Estimates, from a fitted model

# ML-estimated zero-frequency dielectric constant
Al1.07Ga0.93O3 | 11.5
Fe0.5Zn0.5Nb2S6 | 17.5
Ca3Lu2Ge3O12 | 10.6
NdHfTaO6 | 29.4
CuPb2O4 | 21.3
MgLa2SnS6 | 19.8
Sc6CuH6N2O4 | 17.2
Li2PdN4O12 | 5.2